compound, space group, functional, result
Nb₂FePd₅, I4/mmm, ML-r2SCAN, dielectric loss factor ε″ at 633 nm wavelength 36.5
Rh2CuMg, I4/mmm, ML-r2SCAN, DOS(EF) (with SOC) 0.90 per eV per atom